Ti (0001)/W₂B (101) stack by ML-r²SCAN+rVV10 (remark: this method failed a lab check) → interfacial work of separation 5.54 J m⁻²
Tl(0001) on LaOBr(001) (matlockite structure) by ML-r²SCAN+rVV10 (remark: this method failed a lab check) → interfacial work of separation 0.26 J m⁻²
Zn (0001)/Si₂N₂O (010) stack by ML-r²SCAN+rVV10 (remark: this method failed a lab check) → interfacial work of separation 1.14 J m⁻²
Cu(001) on ScPO4(100) (zircon structure) by ML-r²SCAN+rVV10 (remark: this method failed a lab check) → interfacial work of separation 0.70 J m⁻²
K (110)/MoSi-terminated Mo₅Si₃ (110) stack by ML-r²SCAN+rVV10 (remark: this method failed a lab check) → interfacial work of separation 1.16 J m⁻²
Ru(0001) on CaWO4(001) (scheelite structure) by ML-r²SCAN+rVV10 (remark: this method failed a lab check) → interfacial work of separation 0.97 J m⁻²
Zn(0001) on YSi(111) (CrB structure) by ML-r²SCAN+rVV10 (remark: this method failed a lab check) → interfacial work of separation 1.65 J m⁻²
Rh(001) on N-ended MoN(11−20) (δ-MoN structure) by ML-r²SCAN+rVV10 (remark: this method failed a lab check) → interfacial work of separation 2.96 J m⁻²
Zn(0001) on C-ended MoC(0001) (tungsten carbide structure) by ML-r²SCAN+rVV10 (remark: this method failed a lab check) → interfacial work of separation 2.71 J m⁻²
Ag (001)/β-gallia-structured Ga₂O₃ (010) stack by ML-r²SCAN+rVV10 (remark: this method failed a lab check) → interfacial work of separation 1.28 J m⁻²
Al (001)/SrO-terminated SrTiO₃ (001) stack by ML-r²SCAN+rVV10 (remark: this method failed a lab check) → interfacial work of separation 1.00 J m⁻²
Li(110) on ScPO4(100) (zircon structure) by ML-r²SCAN+rVV10 (remark: this method failed a lab check) → interfacial work of separation 0.90 J m⁻²